Predictions of a model fitted to DFT (not calculations)

- amorphous La68Hf19Fe8Na5 oxide: ML-r2SCAN+rVV10 (remark: a learned potential made the glass) formation energy -3.57 eV/atom
- a-TeO2–Ta2O5–Nb2O5–TiO2 (42.8 mol% TeO2, 20 mol% Ta2O5, 17.9 mol% Nb2O5, 19.3 mol% TiO2): ML-r2SCAN with HSE06's shift (remark: a learned potential made the glass; this method failed a lab check) estimated Tauc gap 3.92 eV
- Zr4AuPtC2 (space group P-6m2): ML-DFT-r2SCAN plasma frequency 3.42 eV
- LiCl(100)/K3AuO(110) interface, coincidence cell 2: ML-r2SCAN+rVV10 with HSE06 band edges valence offset (film less substrate) -4.29 eV
- GeOBr2(11-1) surface (space group P21/c), from the bulk band edges: ML-DFT-r2SCAN ionization potential 7.56 eV
- interface of In0.125Al0.75Ga0.125As with GaAsP (P content 12.5%) (substrate: Al0.9375Ga0.0625P0.75Sb0.25(110)): ML-HSE06 + SOC (remark: this method failed a lab check) electron barrier from the first layer into the second -0.01 eV
- monolayer WSe2/Al0.6Nb0.4O1.9 interface: ML-r2SCAN with hybrid band edges (remark: a learned potential made the glass; this method failed a lab check) electron barrier 0.25 eV
- amorphous Hf69Ta16Sc8Ti7 oxide: ML-r2SCAN+rVV10 (remark: a learned potential made the glass) formation energy -3.59 eV/atom
- Na2PbF6(101) surface (space group Pnnm): ML-DFT-r2SCAN surface energy 0.26 J/m2
- Ta4ZnSi (space group I422): ML-DFT-r2SCAN estimated band gap 0.00 eV
- Lu3HfCuSnO9 (space group I41md): ML-DFT-r2SCAN formation energy -3.03 eV/atom
- BaTeS3 (space group Pnma): ML-r2SCAN+rVV10 (remark: without LO-TO splitting) highest zone-center phonon 381 cm-1
- Ni5Ge3 (space group R-3m): ML-DFT-r2SCAN estimated band gap 0.00 eV
- CaNiMn (space group Pnma): ML-DFT-r2SCAN shear modulus 31.4 GPa
- RhSi2 (space group Fm-3m), Rh/Si site exchange, charge: 0: ML-DFT-r2SCAN energy to exchange two nearby atoms 1.85 eV
- BaGa4O7 (space group C2/c): ML-DFT-HSE06 estimated band gap 4.34 eV